Machine-learning estimates:

ML-r²SCAN+rVV10 run on Ti (0001)–ML BiOCl interface finished: work of separation without relaxation = 5.40 J m⁻²
ML-r²SCAN run on AlN (0001) covered by YRh2 finished: γ_int = 1.64 J m⁻²
ML-r²SCAN0 run on TlAlHf2O7 (space group Cmcm) finished: εs = 21.6
ML-r²SCAN and r²SCAN+rVV10 run on In3Ga4GeSbSe10 (space group Cc) finished: high-frequency dielectric constant ε∞ = 8.6